Approximate values from a learned model (not simulated directly)

[ML-DFT (r2SCAN)] Pd1 Rh2 Zn1(111) slab (space group P4/mmm, #123): work function = 4.94 eV